Rb₃Er₂I₉ (rubidium erbium iodide) (P6₃/mmc, no. 194) was studied in ML-r²SCAN and r²SCAN+rVV10, where its static dielectric constant ε0 equals 8.
Within ML-r2SCAN meta-GGA, Be₃ZnC₃O₁₀ (Pm, no. 6) is found to have a static dielectric constant ε0 of 6.4.
Within ML-r²SCAN and r²SCAN+rVV10, SrCa₇Zn₇NiS₁₆ (P3m1, no. 156) is found to have a static dielectric constant ε0 of 12.
Within ML-HSEsol, LaAlGa₂P₄ (lanthanum aluminum gallium phosphide) (C2, no. 5) is found to have a static dielectric constant ε0 of 17.
Within ML-r²SCANh, Ac₃In₅O₁₂ (actinium indium oxide) (Pm, no. 6) is found to have a static dielectric constant ε0 of 17.
Within ML-r2SCAN meta-GGA, K₂CuO₂ (potassium copper oxide) (Ibam, no. 72) is found to have a static dielectric constant ε0 of 8.
Within ML-r²SCAN and r²SCAN+rVV10, BiGaP₂Se₆ (R3̄, no. 148) is found to have a static dielectric constant ε0 of 18.
Within ML-r2SCAN meta-GGA, CdAg₂S₂ (cadmium silver sulfide) (P3̄m1, no. 164) is found to have a static dielectric constant ε0 of 23.
C₇H₈O₂S (P1̄, no. 2) was studied in ML-HSE06 hybrid DFT, where its static dielectric constant ε0 equals 3.8.
Within ML-r²SCAN+U and HSE06, Cs2TlVF6 (R-3m) is found to have a static dielectric constant ε0 of 11.
Ba₂MnGe₂S₇ (P1̄, no. 2) was studied in ML-r²SCAN+U and HSE06, where its static dielectric constant ε0 equals 10.
ordered Bi₂Te₁.₅S₁.₅ (R3m, no. 160) was studied in ML-r²SCAN and r²SCAN+rVV10, where its static dielectric constant ε0 equals 66.
Ti₆O₉(BO₃)N (P6̄, no. 174) was studied in ML-r2SCAN meta-GGA, where its static dielectric constant ε0 equals 36.
Within ML-r²SCAN+U and HSE06, Fe₁₃CoBi₄O₂₃ (iron cobalt bismuth oxide) (P1, no. 1) is found to have a static dielectric constant ε0 of 19.
Within ML-r²SCAN+U and HSE06, KMn₂F₇ (potassium manganese fluoride) (Cmce, no. 64) is found to have a static dielectric constant ε0 of 7.
Within ML-r²SCAN+U and HSE06, FeGeVO₆ (P4₂nm, no. 102) is found to have a static dielectric constant ε0 of 50.